Gd12Co6Pb (Im-3) was studied in ML-r2SCAN, where its d ln M/d ln V equals 0.21.
MgV4O4(AsO4)4 (P-1) was studied in ML-r2SCAN+U, where its d ln M/d ln V equals 0.18.
CCr6P4 (P-6m2) was studied in ML-r2SCAN, where its d ln M/d ln V equals 2.09.
Within ML-r2SCAN+rVV10, CrAsO3 (Pnma) is found to have a d ln M/d ln V of 0.23.
Within ML-r2SCAN, LaCoSn (#12) is found to have a d ln M/d ln V of 2.21.
Within ML-r2SCAN, MoCrRh6 (P-6m2) is found to have a d ln M/d ln V of 2.06.
Within ML-r2SCAN, K₂Cu₄Fe₂S₅ (#65) is found to have a d ln M/d ln V of 0.25.
Within ML-r2SCAN, CuRu₂Pd₆ (#69) is found to have a d ln M/d ln V of 2.25.
Within ML-r2SCAN, CoPtWSeO₁₀ (#1) is found to have a d ln M/d ln V of 0.17.
Within ML-r2SCAN, NdMg₃V₃In₇Rh (#59) (remark: 4f moments left out) is found to have a d ln M/d ln V of 1.24.
NaCuAl(PO₄)₂ (#2) was studied in ML-r2SCAN, where its d ln M/d ln V equals 0.02.
Within ML-r2SCAN, Y₄₈Zn₂NiSn₁₄Ru₇ (#25) is found to have a d ln M/d ln V of 2.00.